compound & symmetry & system & method & remark & ionization energy [eV] \\
\hline
BaSn$_{2}$O$_{5}$(010) surface & Cmmm, orthorhombic & from the bulk band edges & ML-HSE06 & - & 6.53 \\
Sr$_{5}$Sn$_{2}$Sb$_{6}$(100) surface & Pbam, orthorhombic & from the bulk band edges & ML-r2SCAN+rVV10 & - & 3.11 \\
Tl2Cu2P2Se6 & C2/m & (20-1) surface, from the bulk band edges & ML-HSE06 & - & 5.23 \\
Ni$_{2}$H$_{6}$K$_{3}$O$_{8}$P(01-1) surface & P-1, triclinic & from the bulk band edges & ML-HSE06 & - & 5.10 \\
lead magnesium tungstate (Pb$_{2}$MgWO$_{6}$) & Pa-3, cubic & (110)-oriented surface, from the bulk band edges & ML-r²SCAN & - & 6.32 \\
Cd3HgTe4 & P-43m & (221) surface, from the bulk band edges & ML-HSE06 & - & 5.65 \\
BiZr$_{31}$O$_{64}$(001) surface & I-4m2, tetragonal & from the bulk band edges & ML-r²SCAN & - & 6.50 \\
NaV$_{6}$Sn$_{6}$O$_{19}$(11-20) surface & R-3c, rhombohedral & from the bulk band edges & ML-HSE06 & - & 4.95 \\
BaZnFe$_{4}$O$_{8}$(0001) surface & P-31m, trigonal & from the bulk band edges & ML-r2SCAN+U & - & 4.96 \\
MgCd$_{2}$P$_{2}$(0001) surface & P-3m1, trigonal & from the bulk band edges & ML-HSE06 & - & 4.17 \\
BaAgRbTe$_{3}$(001) surface & P2$_{1}$/m, monoclinic & from the bulk band edges & ML-r2SCAN+rVV10 & - & 4.06 \\
Na$_{6}$LiHo$_{3}$F$_{16}$(301) surface & Imm2, orthorhombic & from the bulk band edges & ML-HSE06 & 4f levels left out & 9.55 \\
Ba2InSbO6 & R-3 & (10-11) surface, from the bulk band edges & ML-r²SCAN & - & 4.81 \\
B$_{21}$H$_{6}$C$_{10}$N$_{9}$O$_{22}$(10-1) surface & Cm, monoclinic & from the bulk band edges & ML-r²SCAN & - & 6.43 \\
Ba$_{2}$ScNbO$_{6}$(010) surface & P2$_{1}$/c, monoclinic & from the bulk band edges & ML-HSE06 & - & 7.08 \\
Ni$_{3}$ZnO$_{4}$(01-18) surface & R-3m, rhombohedral & from the bulk band edges & ML-r²SCAN & - & 4.97 \\
Cu$_{2}$PbSiSe$_{4}$(010) surface & P-1, triclinic & from the bulk band edges & ML-r²SCAN & - & 5.01 \\
CH$_{3}$NH$_{3}$F(0001) surface & R3m, rhombohedral & from the bulk band edges & ML-r²SCAN & - & 7.51 \\
cesium arsenate (Cs$_{3}$AsO$_{4}$) & Pnma, orthorhombic & (013)-oriented surface, from the bulk band edges & ML-r²SCAN & - & 4.51 \\
GaNbO$_{3}$(10-3) surface & P-1, triclinic & from the bulk band edges & ML-HSE06 & - & 5.38 \\
uranium dinitride (UN$_{2}$) & Fd-3m, cubic & (311)-oriented surface, from the bulk band edges & ML-r²SCAN & - & 4.81 \\
Th$_{2}$H$_{2}$SeS$_{2}$(01-18) surface & R-3m, rhombohedral & from the bulk band edges & ML-r²SCAN & - & 5.82 \\
rubidium tetrathiomolybdate (Rb$_{2}$MoS$_{4}$) & Pnma, orthorhombic & (001)-oriented surface, from the bulk band edges & ML-HSE06 & - & 5.50 \\
MnAs$_{2}$O$_{6}$(100) surface & Pbcn, orthorhombic & from the bulk band edges & ML-HSE06 & - & 5.99 \\
Ba$_{5}$ZrBe$_{2}$Sb$_{6}$(100) surface & P2$_{1}$/c, monoclinic & from the bulk band edges & ML-r²SCAN & - & 3.42 \\
Ac$_{4}$Cu$_{2}$O$_{11}$(010) surface & P-1, triclinic & from the bulk band edges & ML-r²SCAN & - & 5.00 \\
K$_{2}$RuS$_{4}$(101) surface & Pnma, orthorhombic & from the bulk band edges & ML-HSE06 & - & 5.16 \\
Sr$_{4}$SnO$_{6}$(01-12) surface & R-3c, rhombohedral & from the bulk band edges & ML-HSE06 & - & 3.72 \\
C8H18N4O5 & C2 & (31-1) surface, from the bulk band edges & ML-HSE06 & - & 6.82 \\
CdAl$_{3}$Sb$_{5}$(112) surface & I4$_{1}$/a, tetragonal & from the bulk band edges & ML-r²SCAN & - & 4.92 \\
LuNbO4 & P2/c & (110) surface, from the bulk band edges & ML-HSE06 & - & 7.56 \\
Sc4SnO8 & C2/m & (110) surface, from the bulk band edges & ML-HSE06 & - & 6.99 \\